Machine-learning estimates for known or invented materials

ML-r²SCAN+rVV10 run on Y2MgSe4 spinel, Y/Mg site exchange, charge: 0 finished: energy cost of swapping two nearby atoms = 1.41 eV
ML-r²SCAN run on Li7NbGa2W4O20 (space group P2/c, monoclinic) finished: electronic dielectric constant = 5.33
ML-r²SCAN with HSE06 band edges run on PdPt7Se2S6 (space group P1, triclinic), native sulfur interstitial, defect formation energy minimized over growth conditions (remark: further charges may be stable) finished: formation energy with the Fermi level at midgap = 2.99 eV
ML-GGA-PBEsol run on Ti13As4Pt15N6 (space group Pm-3m, cubic) finished: K0 = 232 GPa